Estimates, from a fitted model

Columns: ML-estimated static dielectric constant; ML-estimated shear modulus [GPa]; ML-estimated thermal conductivity [W/(m K)]
CeTi0.4Ge0.6O4 (space group Pbcn) is 20.5, 63, 3.68
Rb0.8Ga0.2F is 8.9, 11.3, 0.81
InH2.67F0.33 is 11.9, 7.8, 2.88
Tb2CuO4 is 16.7, 68, 6.3
ZnAs2S6 is 9.6, 11.6, 2.43
LiNiF3 is 6.8, 45.2, 4.29
Na2Mo2O7 is 8.6, 22.8, 2.18
TmSbO4 is 13.6, 72, 5.5
Sr2NaBiB4O10 is 13.0, 33.4, 1.31